Neural-network predictions for materials that may not exist

We ran ML-HSE06 hybrid DFT on NiRhSnO₆ in P3̄1c and found that its estimated energy gap is 0.1 eV.
We ran ML-r²SCAN+rVV10 on the LaInO₃(100) (orthorhombic perovskite type)/Cr(110) interface (remark: this method failed a lab check) and found that its W_sep is 2.9 J m-2.
We ran ML-r2SCAN meta-GGA on a Pb₄Zr₃GeO₁₂(100) slab in P2₁ and found that its ionization potential is 5.7 eV.
When a Fe₅In₂Si(114) slab in I4/mmm is calculated with an ML model of the study of adsorption in HSE06 (starting from r²SCAN's structures), the HSE06 ΔE_ads(H) is -0.9 eV.
We ran ML-r²SCAN+rVV10 on non-crystalline Na₂O-SnO₂-Ga₂O₃ (molar ratio 32.6:55.1:12.3) (remark: a learned potential made the glass) and found that its Young's modulus (Y) is 77 GPa.
When Pt(111)/Cd₂GeAs₄(100) is calculated with ML-r²SCAN+rVV10 with HSE06 band edges (remark: this method failed a lab check), the E_c − E_F at the interface is 0.5 eV.
We ran ML-r2SCAN meta-GGA on PaCuSi in P6₃/mmc and found that its estimated energy gap is 0.0 eV.
We ran ML-r2SCAN meta-GGA on Nd₄GeBOs₄ in Pnnm and found that its G-modulus is 48 GPa.
When In0.5625Ga0.4375As0.5P0.5/In0.1875Al0.8125As0.3125Sb0.6875 on InP(001) is calculated with ML-HSE06 + SOC (remark: this method failed a lab check), the CBM of the second layer relative to the first layer is 0.7 eV.
We ran ML-r2SCAN meta-GGA on an Y₆Zr₁₂Ga₄O₉(001) slab in P1̄ and found that its specific surface energy is 1.3 J m-2.
We ran ML-r²SCAN+rVV10 with HSE06 band edges on Cu₃Au(110)/BaSrTi₂O₆(100) [perovskite (110)] (remark: this method failed a lab check) and found that its E_c − E_F at the interface is 0.1 eV.
When amorphous Ge29Si14Se57 is calculated with ML-r²SCAN+D3 (remark: a learned potential made the glass), the per-atom formation energy is -0.2 eV/atom.